{"compound": "VTi₅N₅", "space_group": "No. 8", "method": "ML-r²SCAN", "estimated bandgap energy [eV]": 0.00}
{"compound": "MgPd₂In", "space_group": "No. 194", "method": "ML-r²SCAN", "K0 [GPa]": 108}